RuAl(110)/TaN(10−10) (tungsten carbide type) stack / ML-r2SCAN+rVV10 (remark: this method failed a lab check) / work of separation (WoS) 2.85 J/m²
RaSr3Cl8 (I4/mmm, #139) / ML-r2SCAN+rVV10 / predicted Eg 5.80 eV
YLi2Mn5O12 (Immm, #71) / ML-DFT (r2SCAN) / modulus of elasticity in shear 99 GPa
amorphous zinc tungsten gallium oxide (W/(Zn+W+Ga) = 0.44, Ga/(Zn+W+Ga) = 0.06) / ML-r2SCAN+rVV10 (remark: a learned potential made the glass) / mass per unit volume 5.85 g/cc
BaMnF6 (Pbcm, #57) / ML-GW (G₀W₀@r2SCAN) / predicted Eg 6.75 eV
MgGeO3 (P-1, #2), point defect O_i / ML-r2SCAN with HSE06 band edges (remark: further charges may be stable) / transition level ε(+1/0) measured from the VBM 1.15 eV
As2SeS2 (P21/c) / ML-hybrid DFT (HSE06) / predicted Eg 1.82 eV
RaPtBi (P-6m2), neutral Bi vacancy, Bi-rich / ML-DFT (r2SCAN) / ΔEf 2.09 eV
FeNi36Sn23 (R3, #146) / ML-DFT (r2SCAN) / heat of formation -0.10 eV per atom
InS (P-62c), (0001) surface / ML-r2SCAN+rVV10 / valence band maximum below the vacuum level 6.32 eV
Y4CuS3 (Cmmm, #65), (010) surface plane / ML-r2SCAN+rVV10 / WF 2.83 eV
YMgRh4 (F-43m, #216), (331) surface plane / ML-DFT (r2SCAN) / E_surf 1.89 J/m²
Mg6Cu2Al (Immm, #71) / ML-DFT (r2SCAN) / electrical resistivity at 300 K 13.8 μΩ-cm
Pd, isolated Sb impurity / ML-DFT (r2SCAN) / solution energy relative to the elemental solute -1.73 eV
Nb(110)/monolayer WS2 junction / ML-r2SCAN+rVV10 with HSE06 band edges (remark: this method failed a lab check) / n-SBH 0.78 eV
amorphous Ge12Sb11Se77 / ML-r2SCAN with HSE06's shift (remark: a learned potential made the glass; this method failed a lab check) / predicted band gap energy by the Tauc method 1.52 eV
Sm3TaO7 (P-1) / ML-DFT (r2SCAN) / low-frequency dielectric constant 28.3
largely disordered YPt/a-HfSiO4 / ML-DFT (r2SCAN) (remark: a learned potential made the glass; this method failed a lab check) / effective work function (EWF) 3.74 eV
4H-SiC(000-1) with a MoIr overlayer / ML-DFT (r2SCAN) / interface energy 1.26 J/m²
CuRu2O6 (P321) / ML-DFT (r2SCAN) / bulk modulus B0 227 GPa
NiZrO2 (Cmce, #64) / ML-DFT (r2SCAN) / bulk modulus B0 179 GPa
Mo(110)/wurtzite-type BeO(10−10) stack / ML-r2SCAN+rVV10 with HSE06 band edges / n-SBH 5.09 eV
InP/Hg0.25Cd0.25Mg0.5S0.4375Se0.5625 on InP(001) / ML-HSE06 + spin-orbit coupling (remark: this method failed a lab check) / Ec(Hg0.25Cd0.25Mg0.5S0.4375Se0.5625) - Ec(InP) -0.08 eV
interface of YAl0.25In0.75O3 with PbTiO3 grown on Sr0.5Pb0.5TiO3(001) / an ML model of a dielectric-dependent hybrid + spin-orbit coupling (remark: this method failed a lab check) / Ec(PbTiO3) - Ec(YAl0.25In0.75O3) -1.94 eV